Formula, Space group, Method, Volume [A^3/atom]
Rb2PdSeO5, Cmcm, ML-r²SCAN, 18.9
orthorhombic CrMo2F11, #72, ML-r²SCAN+U, 14.2